A fitted model's guesses for real and hypothetical materials (not calculations).

[ML-r2SCAN] Co2AgIrS2O11 (110) surface (#216), from the bulk band edges: E_vac − E_VBM = 6.59 eV
[ML-r²SCAN+U] Ti2Mn2Zn4Ge2O13 (10-17) surface (#166), from the bulk band edges: E_vac − E_VBM = 5.10 eV
[ML-r2SCAN] YRuO3 (Pnma), (100) surface, from the bulk band edges: E_vac − E_VBM = 4.35 eV
[ML-r²SCAN+U] GdCrO4 (P21/c), (011) surface, from the bulk band edges: E_vac − E_VBM = 5.79 eV
[ML-r2SCAN] Ba3YN3 (001) surface (#22), from the bulk band edges: E_vac − E_VBM = 1.73 eV
[ML-r2SCAN] B7C6N7 (01-12) surface (#160), from the bulk band edges: E_vac − E_VBM = 5.55 eV
[ML-r²SCAN+rVV10] LaTiVO6 (100) surface (#2), from the bulk band edges: E_vac − E_VBM = 7.76 eV
[ML-HSE06] K2Mg3S4 (001) surface (#70), from the bulk band edges: E_vac − E_VBM = 5.12 eV
[ML-HSE06] BaAl4O7 (110) surface (#31), from the bulk band edges: E_vac − E_VBM = 7.89 eV
[ML-r2SCAN] Mg3TeO6 (100) surface (#15), from the bulk band edges: E_vac − E_VBM = 6.24 eV
[ML-r2SCAN] Fr2K4Li3Sc3F18 (001) surface (#14), from the bulk band edges: E_vac − E_VBM = 7.18 eV
[ML-HSE06] Ag2Co3(As2O7)2 (001) surface (#2), from the bulk band edges: E_vac − E_VBM = 7.12 eV
[ML-HSE06] K2WO4 (C2/m), (20-1) surface, from the bulk band edges: E_vac − E_VBM = 6.21 eV
[ML-HSE06] Zn4BeTe5 (I-4m2), (100) surface, from the bulk band edges: E_vac − E_VBM = 5.54 eV
[ML-r2SCAN] BaSr5O6 (100) surface (#12), from the bulk band edges: E_vac − E_VBM = 3.72 eV
[ML-HSE06] Ba2HoInSe5 (100) surface (#36), from the bulk band edges (remark: 4f levels left out): E_vac − E_VBM = 5.25 eV
[ML-HSE06] CdSnSiO5 (100) surface (#15), from the bulk band edges: E_vac − E_VBM = 8.05 eV
[ML-r2SCAN] MgS (21-30) surface (#186), from the bulk band edges: E_vac − E_VBM = 6.81 eV
[ML-HSE06] Sr3N2 (111) surface (#206), from the bulk band edges: E_vac − E_VBM = 2.37 eV
[ML-r²SCAN+rVV10] CaBrCl (001) surface (#62), from the bulk band edges: E_vac − E_VBM = 7.87 eV
[ML-r²SCAN+rVV10] MgZnSn2Sb3As (0001) surface (#146), from the bulk band edges: E_vac − E_VBM = 4.53 eV
[ML-r2SCAN] Li4BeSiO2N2 (Pmmn), (114) surface, from the bulk band edges: E_vac − E_VBM = 4.64 eV
[ML-HSE06] MgFe3Te4 (100) surface (#215), from the bulk band edges: E_vac − E_VBM = 6.18 eV
[ML-r²SCAN+rVV10] anti-K2NiF4-type Ca4P2O (101) surface, from the bulk band edges: E_vac − E_VBM = 2.77 eV
[ML-HSE06] Rb3SiO(CO3)(O2)2 (010) surface (#8), from the bulk band edges: E_vac − E_VBM = 5.52 eV
[ML-r²SCAN+U] Mn11Cd3Ge2Te2O33 (10-1) surface (#1), from the bulk band edges: E_vac − E_VBM = 6.07 eV
[ML-HSE06] La2CuO4 (100) surface (#108), from the bulk band edges: E_vac − E_VBM = 6.05 eV
[ML-r2SCAN] GaF3 (Cmcm), (010) surface, from the bulk band edges: E_vac − E_VBM = 11.54 eV
[ML-r²SCAN+rVV10] BeFeTe2 (001) surface (#115), from the bulk band edges: E_vac − E_VBM = 4.99 eV
[ML-r²SCAN+rVV10] BaSe (111) surface (#225), from the bulk band edges: E_vac − E_VBM = 3.80 eV
[ML-r2SCAN] K3PO4 (11-20) surface (#173), from the bulk band edges: E_vac − E_VBM = 3.83 eV
[ML-r²SCAN+rVV10] WBi2O6 (10-1) surface (#12), from the bulk band edges: E_vac − E_VBM = 6.64 eV